Throughout this document, values are a machine-learned model's estimates of what the named functional would produce, not calculations or measurements. Some random noise has been added.

Within ML-predicted HSE06, the neutral-pair binding energy for the 1NN complex of an extra Ag atom between lattice sites with the Au interstitial in silicon comes to about 1.2 eV.
The interfacial segregation energy obtained with ML-predicted r2SCAN for Na at an interstitial site at the ZrVSi (relaxed from COD 9008332)/SiGe(001) interface (remark: an idealized interface) is about -0.5 eV.
We report the ML-predicted r2SCAN interfacial segregation energy for the Zn-on-Si substitution at the Rh2Ge (Co2Si type)/Si(001) interface (remark: an idealized interface) as -2.4 eV.
Density functional theory with ML-predicted HSE06 puts the binding energy (neutral pair relative to its separate neutral parts, positive if bound) for one Ni atom in an interstitial position as a nearest neighbour of a single Pd interstitial in Si at 0.7 eV.
With the ML-predicted r2SCAN+rVV10 functional, the interfacial work of separation for CuPd(110) on YVO4(100) (zircon structure) with 7.9 Ti atoms per square nanometre between them (remark: this method failed a lab check: a work of adhesion's change between two substrates) works out to 2.35 J/m².
Based on ML-predicted r2SCAN, the relaxed separation work for an interface holding 0.73 ML of C between Ce(111) and Sr-ended SrHfO3(101) (orthorhombic perovskite structure) (remark: not checked against measurements) is estimated at about 1.3 J/m2.
For a system consisting of a pair of adjacent defects in SiGe (F-43m) comprising Fe at a site normally held by Ge and one Au atom in place of a host Ge atom, the ML-predicted HSE06 neutral binding energy (referenced to the two isolated neutral defects, positive if pairing is favoured) is 0.6 eV.
